Approximate values from a learned model for known or invented materials.

When Ba6YAl(BO3)6 [R-3] (300 K) is calculated with ML-r²SCAN, the κ_L is 2.42 W/mK.
We ran ML-r²SCAN+U on DyCrTeO6 [P-31c] (at 300 K) and found that its median free path of the heat carriers is 53 nm.
We ran ML-r²SCAN+U on KV2Se4 [Pmmn] and found that its density-of-states mass of conduction electrons is 3.3 m_0.
We ran ML-r²SCAN on Ba2Zn3Cu14Ge3S18 [Pmn21] (at 300 K) and found that its lattice thermal conductivity at a crystallite size of 100 nm is 0.76 W/mK.
When ordered Zr0.25Ti0.75Bi [Pmm2] is calculated with ML-r²SCAN+rVV10, the bulk resistivity times mean free path along the axis where the product is largest is 69 ×10⁻¹⁶ Ω m².
When Sb2SeS2 [R-3m] is calculated with ML-r²SCAN+rVV10, the elastic stiffness C11 is 95 GPa.
When Pt5Cu4Ga [P4/mmm] is calculated with ML-r²SCAN, the bulk resistivity times mean free path along the axis where the product is largest is 13.0 ×10⁻¹⁶ Ω m².
We ran ML-r²SCAN on GdYZn6 [Cmcm] and found that its degree of spin polarisation at the Fermi energy is 3 %.